Formula, Space group, Case, Method, Remark, Result
Ba2 Ga1 P1 Sc1, Pmmn, -, ML-HSE06, -, predicted electronic band gap 0.00 eV
N3 O4 Ti8, C2/m, -, ML-r²SCAN, -, shear modulus 123 GPa
TaB(111) (CrB type) covered by Pt(001), -, -, ML-r2SCAN+rVV10, this method failed a lab check, ideal work of separation 5.23 J/m^2
Si(001) contacted by TaNi2Ga, -, -, ML-r2SCAN with HSE06 band edges, this method failed a lab check, electron injection barrier 0.47 eV
Pt2 Se6 Sn1, C2/m, "missing Sn atom (v_{Sn}), under the most favorable growth conditions for the defect", ML-r2SCAN+rVV10 with HSE06 band edges, further charges may be stable, formation energy for E_F in the middle of the band gap 2.12 eV
Au1 Sc1 Y1, Pnma, (102) face, ML-r²SCAN, -, surface energy per unit area 1.36 J/m^2
"InxGa1−xAs (x = 0.625)/In0.9375Al0.0625As0.5P0.5 heterojunction, strained to InP (001)", -, -, ML-HSE06 + SOC, this method failed a lab check, band offset CBM(In0.9375Al0.0625As0.5P0.5) − CBM(In0.625Ga0.375As) 0.23 eV
c-BN(001) contacted by PdSn, -, -, ML-r2SCAN with HSE06 band edges, this method failed a lab check, electron injection barrier 3.27 eV